Crystal & Space group & Functional & Formation energy [eV/atom] \\
\hline
GeRu2O6 & P4_2/mnm, #136 & ML-r²SCAN & -1.4 \\
C15H14Br2 & Fdd2, #43 & ML-r²SCAN+rVV10 & 0.0 \\
Rb2TlYBr6 & R3, #146 & ML-r²SCAN+rVV10 & -1.8 \\
CoMg3 & Pmmn, #59 & ML-r²SCAN & 0.1 \\
CsMnCr2O8 & P-1, #2 & ML-r²SCAN+U & -1.9 \\
Rh3Ir2Na & P4/mmm, #123 & ML-r²SCAN & 0.0 \\
Ca2Y7ScTe3S5 & P63mc & ML-r²SCAN+rVV10 & -1.9 \\
CaAl12O19 & P6_3mc, #186 & ML-r²SCAN & -3.3 \\
Ta5Ga3N & P6_3/mcm, #193 & ML-r²SCAN & -0.6 \\
YNi2CoZn2 & Cmmm, #65 & ML-PBEsol & -0.3 \\
BeSnBi2 & C2/m & ML-r²SCAN+rVV10 & 0.1 \\
HgSnS & Cm, #8 & ML-r²SCAN+rVV10 & -0.3 \\